Estimates, from a fitted model

Columns: ML-estimated volume per atom [Å³/atom]; ML-estimated shear modulus [GPa]; ML-estimated thermal conductivity [W/(m K)]; ML-estimated thermal expansion coefficient [10⁻⁶/K]
Mg2NbH8C8N4F6 | 11.5 12.3 2.24 20.9
Sr3B2N4 | 16.4 30.4 3.28 11.9
orthorhombic B3Se4 (Pnma, #62) | 22 10.7 7.0 19.4
Sm2EuMnO5 | 13.9 60 2.29 10.1
La14MoO24 (lanthanum molybdenum oxide) | 16.8 48.9 2.64 9.7
CsSb4Br13 | 35 6.4 0.363 34.2
triclinic Te2W3S7Br10 (P-1, #2) | 29 8.2 0.91 26.4
CdTb2S4 (cadmium terbium sulfide) | 25 23.8 2.62 7.0
CsPtF5 (cesium platinum fluoride) | 17.3 10.7 0.94 26.5
Nb3F7 (niobium fluoride) | 13.1 35.2 2.71 12.2
cubic ZnSc2S1.44Se2.56 (Fd-3m, #227) | 22 30.1 2.47 9.8
RbAlAgF6 (rubidium aluminum silver fluoride) | 14.5 23.1 1.72 17.2
intermetallic Pr3Ti4Sn4 | 24 40.1 2.22 12.0
MoP3O12 | 13.5 28.4 4.54 15.6
Ba2AgS3O6 | 17.1 22.3 1.12 15.8
MgBr2O10 | 17.1 9.5 2.57 29.6